Surrogate-model predictions

{"compound": "ZrSiO4", "space_group": "I41/amd", "system": "Sc on the Zr sublattice and C at a site normally held by Si on neighbouring sites", "method": "estimated HSE06", "remark": "shallow levels aren't counted", "location of ε(0/-1) above the valence band edge [eV]": 1.36}
{"compound": "wurtzite GaN", "system": "nearest-neighbour pair of Hf at a site normally held by Ga and one F atom in place of a host N atom", "method": "ML-HSE06", "remark": "shallow levels aren't counted", "+3/+1 ionization level above the VBM [eV]": 1.89}
{"compound": "HfZrO4", "space_group": "Pc", "system": "nearest-neighbor pair of substitutional F on the O sublattice and B on the Zr site, an ordered alloy", "method": "ML-HSE06", "remark": "shallow levels aren't counted", "-2/-4 ionization level above the VBM [eV]": 5.41}
{"compound": "SiGe, ordered as zinc blende (the real alloy is random)", "system": "Mg_Si-Sn_Ge pair", "method": "ML-predicted HSE06", "remark": "shallow levels aren't counted", "thermodynamic charge transition level (0/-1) from the valence band [eV]": 0.27}
{"compound": "β-Si3N4", "system": "complex of Y at a Si site and interstitial O", "method": "estimated HSE06", "remark": "shallow levels aren't counted", "E(-1/-2) − E_VBM [eV]": 3.33}
{"compound": "silicon", "system": "single B atom replacing Si paired with Ag at a site normally held by Si at nearest-neighbour distance", "method": "ML-predicted HSE06", "remark": "shallow levels aren't counted", "location of ε(+1/0) above the valence band edge [eV]": 0.08}
{"compound": "α-BeO", "system": "nearest-neighbour configuration of the Fe interstitial and a vacancy left by a missing Be atom", "method": "ML-predicted HSE06", "remark": "shallow levels aren't counted", "transition level above valence band (0/-1) [eV]": 5.31}
{"compound": "alpha-quartz GeO2", "space_group": "P3121", "system": "S_O substitutional defect and Si occupying one Ge site on neighbouring sites", "method": "ML-predicted HSE06", "remark": "shallow levels aren't counted", "position of the +2/+1 level above the VBM [eV]": 1.3}
{"compound": "monoclinic ZrO2", "space_group": "P21/c", "system": "nearest-neighbor pair of Y substituting for Zr and a Fe atom occupying a Zr site", "method": "ML-HSE06", "remark": "shallow levels aren't counted", "+1/0 level relative to the VBM [eV]": 0.6}
{"compound": "hafnon, HfSiO4", "system": "interstitial C next to interstitial Mn", "method": "ML-estimated HSE06", "remark": "shallow levels aren't counted", "transition level for +5/+3 relative to the VBM [eV]": 2.05}
{"compound": "bixbyite Y2O3", "system": "complex of a Cu atom occupying an Y site and Ge at an Y site", "method": "ML-predicted HSE06", "remark": "shallow levels aren't counted", "+2/+1 thermodynamic level (from VBM) [eV]": 0.46}
{"compound": "ceria (CeO2)", "system": "B on Ce's site next to Cl on O's site", "method": "ML-HSE06", "remark": "shallow levels aren't counted", "0/-1 thermodynamic level (from VBM) [eV]": 3.29}
{"compound": "polar orthorhombic HfO2", "system": "nearest-neighbor pair of a N_O substitution and B on the Hf site", "method": "ML-HSE06", "remark": "shallow levels aren't counted", "0/-2 level, VBM-referenced [eV]": 2.56}
{"compound": "bulk 2H-WS2", "system": "Ga substituting for S paired with a single S vacancy at nearest-neighbour distance", "method": "estimated HSE06", "remark": "shallow levels aren't counted", "transition level for +1/0 relative to the VBM [eV]": 0.21}
{"compound": "4H-SiC", "system": "single Mg atom replacing Si directly beside an interstitial F atom", "method": "ML-HSE06", "remark": "shallow levels aren't counted", "transition level above valence band (+1/0) [eV]": 0.52}
{"compound": "zinc-blende GaAs", "space_group": "F-43m", "system": "Cr_i defect immediately neighbouring the Be_i defect", "method": "ML-HSE06", "remark": "shallow levels aren't counted", "energy of the +2/+1 transition above the valence band top [eV]": 0.88}
{"compound": "sinoite (Si2N2O)", "system": "Ta_Si substitutional defect with one Mo atom in place of a host Si atom as its nearest neighbour", "method": "ML-estimated HSE06", "remark": "shallow levels aren't counted", "0/-1 thermodynamic level (from VBM) [eV]": 4.68}
{"compound": "rutile TiO2", "system": "nearest-neighbor pair of a Be atom at an interstitial site and a Mg_Ti substitution", "method": "ML-predicted HSE06", "remark": "shallow levels aren't counted", "transition level above valence band (+2/0) [eV]": 0.37}
{"compound": "wurtzite AlN", "system": "As on N's site next to interstitial N", "method": "estimated HSE06", "remark": "shallow levels aren't counted", "(+1/0) level measured from the valence band maximum [eV]": 2.39}
{"compound": "zinc-blende ZnSe", "space_group": "F-43m", "system": "1NN complex of Se at an interstitial site with a single Sc atom replacing Zn", "method": "surrogate HSE06", "remark": "shallow levels aren't counted", "0/-1 thermodynamic level (from VBM) [eV]": 2.42}
{"compound": "β-Ga2O3", "system": "complex of Cu on the Ga site and In on the Ga site", "method": "ML-estimated HSE06", "remark": "shallow levels aren't counted", "+1/0 charge-state transition energy above the VBM [eV]": 0.57}
{"compound": "hexagonal La2O3", "system": "single C atom replacing La immediately neighbouring the O vacancy", "method": "ML-HSE06", "remark": "shallow levels aren't counted", "transition level above valence band (-3/-4) [eV]": 4.57}
{"compound": "θ-Al2O3", "system": "W substituting for Al next to a Cr_i interstitial", "method": "surrogate HSE06", "remark": "shallow levels aren't counted", "E(+2/+1) − E_VBM [eV]": 3.45}
{"compound": "fluorite CaF2", "system": "Li on Ca's site next to Si on Ca's site", "method": "ML-predicted HSE06", "remark": "shallow levels aren't counted", "E(+1/-1) − E_VBM [eV]": 6.87}